| compound | space group | theory | interband ε2 (5 eV) |
|---|---|---|---|
| Co1 Ru1 Sc1 V1 | No. 47 | ML-r2SCAN meta-GGA | 11 |
| Ca3 In2 Ni7 | No. 166 | ML-r2SCAN meta-GGA | 5.3 |
| K1 O4 Rh2 | No. 137 | ML-r2SCAN meta-GGA | 3.7 |
| B6 Co3 Ni20 | No. 1 | ML-r2SCAN meta-GGA | 7.1 |